# Surrogate-model predictions for known or invented materials

At the ML-r2SCAN+rVV10 with HSE06 band edges level, a Sb-on-Ba antisite defect in Ba5Sb8S17 in C2/c (at the allowed chemical potentials that minimize its formation energy) (remark: further charges may be stable) shows a ΔHf (EF = E_VBM + Eg/2) of 0.41 eV.

According to ML-r2SCAN+rVV10 with HSE06 band edges, I-42d CuAlS2(103) on I-42d CuInSe2(110), fit 2 has a ΔEv (film relative to the substrate) of -0.48 eV.